Properties predicted by machine learning for possibly hypothetical materials

ML-DFT (r2SCAN) gives Sn3In2Ga2 in C2/m a reflectance at 650 nm of 82 %.

ML-DFT (r2SCAN) gives Ba3Y in P6_3/mmc a reflectance at 650 nm of 56 %.

ML-DFT (r2SCAN) predicts that CoCrN2 in I-42d has a reflectance at 650 nm of 46 %.

ML-r2SCAN+rVV10 gives Y3HfZrSc5Se14 in P3m1 a reflectance at 650 nm of 21 %.

ML-DFT (r2SCAN) predicts that Li2PdCu in Fm-3m has a reflectance at 650 nm of 70 %.

ML-DFT (r2SCAN) gives SrIrIn2 in Cmcm a reflectance at 650 nm of 56 %.

ML-DFT (r2SCAN) predicts that Si7Pt in Im-3m has a reflectance at 650 nm of 45 %.

ML-DFT (r2SCAN) predicts that ZnGe6BiPd11 in P-6m2 has a reflectance at 650 nm of 59 %.